ML-r2SCAN+rVV10 gives Ag(001) on CeO2(110) (fluorite structure) (remark: this method failed a lab check) a Wad (capped at 2γ_metal) of 0.9 J m-2.
ML-DFT (r2SCAN) gives La3Rh2Ni in P4/mmm, No. 123 an elastic stiffness constant C13 of 68 GPa.
ML-DFT (r2SCAN) gives Sr2CdF6 in Immm, No. 71 a VB1–VB2 splitting of 0.01 eV.
ML-r2SCAN+rVV10 predicts that C8H5NO8U in C2/c, No. 15 has a spacing of the two lowest CBs of 0.0 eV.
ML-hybrid DFT (HSE06) predicts that Sr2HfSiO6 in P4, No. 75 has a R (below Eg) of 0.10.
ML-r2SCAN+U gives SrFe2Si4O12 in C2, No. 5 an electron effective mass me* along the c direction of 22 m_0.
ML-r2SCAN+rVV10 with HSE06 band edges gives fcc Ag (111) on rhombohedral Ge4As2Te7 (0001) (remark: this method failed a lab check) a p-type barrier height of 0.2 eV.
ML-r2SCAN+U predicts that MgZrCd2O5 in P-1 (at 300 K) has a percentage contribution of tunneling to thermal conductivity of 17.